Machine-learning estimates, not calculations

## Fe₃Al₂Si₄ (010) on top of Ge (111)
ML-predicted r2SCAN+rVV10 results
remark: this method failed a lab check: work of separation
interfacial work of separation: 2.1 J/m^2

## tetragonal YSi₂ (103) on top of Ta₂O₅ (110)
ML-predicted r2SCAN+rVV10 results
remark: this method failed a lab check: work of separation
interfacial work of separation: 1.1 J/m^2

## AlB₂ (101̄1) on top of ThRh₃ (110)
ML-predicted r2SCAN+rVV10 results
interfacial work of separation: 4.4 J/m^2

## Pmn21 WTe2(001) on R-3m RbDyO2(10-11)
ML-predicted r2SCAN+rVV10 results
remark: this method failed a lab check: work of separation
interfacial work of separation: 0.3 J/m^2

## Cmc21 Ag5SbS4(010) on P-3m1 CaMg2As2(0001)
ML-predicted r2SCAN+rVV10 results
interfacial work of separation: 0.5 J/m^2

## Ta₂B (001) on top of Sr₂Ru₃O₁₀ (101̄)
ML-predicted r2SCAN+rVV10 results
interfacial work of separation: 6 J/m^2

## rhombohedral Al₂O₃ (0001) on top of KSmS₂ (0001)
ML-predicted r2SCAN+rVV10 results
interfacial work of separation: 0.7 J/m^2

## P63/mcm Hf5Ge3(0001) on I4/mmm TaNi2(110)
ML-predicted r2SCAN+rVV10 results
interfacial work of separation: 4.1 J/m^2

## PaAs₂ (001) on top of Pd (100)
ML-predicted r2SCAN+rVV10 results
interfacial work of separation: 3.5 J/m^2

## Co₂MnGa (110) on top of PtSn₂ (110)
ML-predicted r2SCAN+rVV10 results
interfacial work of separation: 2.4 J/m^2

## Ti₅Te₄ (110) on top of Ca₂Ge (001)
ML-predicted r2SCAN+rVV10 results
remark: this method failed a lab check: work of separation
interfacial work of separation: 0.8 J/m^2

## TiSi (210) on top of ErSb (100)
ML-predicted r2SCAN+rVV10 results
interfacial work of separation: 1.4 J/m^2

## Cr (110)/Li₂O (111)
ML-predicted r2SCAN+rVV10 results
remark: this method failed a lab check: a work of adhesion's change between two substrates
interfacial work of separation: 0.6 J/m^2

## Cu₃TaSe₄ (110) on top of Cs₂PtC₂ (101̄0)
ML-predicted r2SCAN+rVV10 results
interfacial work of separation: 0.4 J/m^2

## V (110) on top of Ir₂P (100)
ML-predicted r2SCAN+rVV10 results
interfacial work of separation: 6.7 J/m^2

## Cu₃Au (111) on top of fcc Co (110)
ML-predicted r2SCAN+rVV10 results
interfacial work of separation: 3.2 J/m^2

## Al (110) on top of ThRh₃ (100)
ML-predicted r2SCAN+rVV10 results
interfacial work of separation: 5.6 J/m^2

## ThTe (110) on top of Pr₂O₂Se (011̄1)
ML-predicted r2SCAN+rVV10 results
remark: this method failed a lab check: work of separation
interfacial work of separation: 1.2 J/m^2

## Fm-3m NdTe(100) on I4/mmm Cs2HgO2(001)
ML-predicted r2SCAN+rVV10 results
remark: this method failed a lab check: work of separation
interfacial work of separation: 0.5 J/m^2

## NiAl (110) on top of CuAlSe₂ (103)
ML-predicted r2SCAN+rVV10 results
remark: this method failed a lab check: work of separation
interfacial work of separation: 1.2 J/m^2

## VTc (110) on top of cubic TaN (100)
ML-predicted r2SCAN+rVV10 results
interfacial work of separation: 3.9 J/m^2

## Pt (111) on top of PbF₂ (110)
ML-predicted r2SCAN+rVV10 results
remark: this method failed a lab check: work of separation
interfacial work of separation: 0.6 J/m^2

## tetragonal BaTiO₃ (110) on top of BaSnO₃ (100)
ML-predicted r2SCAN+rVV10 results
interfacial work of separation: 1.9 J/m^2

## Hf₃Si₂ (111) on top of Ir₂Si (100)
ML-predicted r2SCAN+rVV10 results
interfacial work of separation: 5.1 J/m^2